Estimated by a model fitted to DFT

compound; space group; case; method; result
monoclinic HfO2; P21/c; Lu–C defect pair (Lu(Hf)–C(i)); ML-estimated DFT-HSE06; pair binding energy (positive means attraction) for EF at the CBM -0.48 eV
wurtzite GaN; P63mc; Hf on Ga's site next to Na on Ga's site; ML-estimated DFT-HSE06; pair binding energy (positive means attraction) for Hf(Ga)[1+] + Na(Ga)[0] -> (Hf(Ga)–Na(Ga))[1+] 0.33 eV
alpha-quartz SiO2; P3221; I–Sb defect pair (I(O)–Sb(Si)); ML-predicted DFT-HSE06; pair binding energy (positive means attraction) for neutral defects 3.78 eV
4H-SiC; -; In–Sc defect pair (In(Si)–Sc(Si)); estimated DFT-HSE06; pair binding energy (positive means attraction) for In(Si)[1-] + Sc(Si)[1-] -> (In(Si)–Sc(Si))[2-] -0.51 eV
monoclinic ZrO2; -; vacancy–Li defect pair (V(Zr)–Li(i)); ML-estimated DFT-HSE06; pair binding energy (positive means attraction) for EF at midgap 3.14 eV
bixbyite In2O3; Ia-3; Ge on In's site next to La on In's site; surrogate DFT-HSE06; pair binding energy (positive means attraction) for Fermi level at the host's own trapped hole's level 0.11 eV
monoclinic ordered Hf0.5Zr0.5O2; Pc; In–Mg defect pair (In(Hf)–Mg(Hf)), alloy with ordered site occupancy; estimated DFT-HSE06; pair binding energy (positive means attraction) for In(Hf)[1-] + Mg(Hf)[0] -> (In(Hf)–Mg(Hf))[1-] 0.76 eV